Surrogate-model predictions

{"formula": "Sb2Se3(100) grown on AgAlO2(10-10)", "xc": "surrogate r²SCAN+rVV10", "work of separation per unit area [J/m²]": 0.35}